Every entry in this file is a machine-learned estimate of what the listed functional would return, not a calculated or measured result. Some random noise has been added.

Our ML-r2SCAN estimate of the best-site segregation energy (interface minus semiconductor interior) for interstitial Fe at the buried interface of BaSi (relaxed from COD 2311051)-covered Si(001) (remark: an idealized interface) is -1.9 eV.
What does ML-r2SCAN+rVV10 give for the relaxed work of adhesion of Cd(0001)/CaO(110) with a sheet density of 9.7e14 Cl atoms per cm² between film and substrate (remark: this method failed a lab check: a work of adhesion's change between two substrates)? about 1.7 J/m^2.
In this work, the interstitial trapping energy (energy before capture minus energy after, neutral charge states throughout) for the Zn_i defect bound to the Bi3V cluster in silicon-I at the ML-HSE06 level is 2.72 eV.
Using ML-r2SCAN+rVV10, we find that the relaxed work of adhesion for the Fe(110)/Pd-terminated PdCoO₂(0001) interface with 11.7 P atoms per square nanometre (remark: this method has passed no lab check, and failed one on pairs that react) is about 4.96 J/m^2.
This section concerns WB(112) covered first with an amount of F equivalent to 1/3 ML and then with Au(111) (remark: this method has passed no lab check, and failed one on pairs that react), whose relaxed film-substrate work of separation in ML-r2SCAN+rVV10 is 0.98 J/m^2.
In the case of one Ru atom in an interstitial position bound to the BiV cluster in Si, the interstitial trapping energy (energy before capture minus energy after, neutral charge states throughout) from ML-HSE06 is about 3.2 eV.
According to ML-r2SCAN, the segregation energy per dopant atom for Ge at a site normally held by Si at the interface that Si(001) forms with Gd (remark: an idealized interface) equals -0.2 eV.
Estimated impurity-modified work of separation for the Zr(0001)/TiSi(110) interface with Cl at a coverage of 1/2 ML (remark: not checked against measurements) (ML-r2SCAN): about 0.9 J/m^2.
In this work, the binding energy (positive if they attract) (between neutral defects) for Wᵢ-Hf_Si in zinc-blende Si₀.₅Ge₀.₅ (F-43m, modeled as an ordered alloy) at the ML-HSE06 level is 0.9 eV.
If ML-HSE06 is used for a pair made of barium replacing germanium and tungsten replacing germanium (BaGe–WGe) in zinc-blende SiGe (F-43m, chemically ordered alloy), the resulting binding energy (positive if they attract) (between neutral defects) is 1.0 eV.
Modelling a phosphorus atom occupying a germanium lattice site adjacent to fluorine in an interstitial position in zinc-blende SiGe (F-43m, alloy in an ordered configuration) with ML-HSE06, one finds that the binding energy (positive if they attract) (between neutral defects) is 1.4 eV.
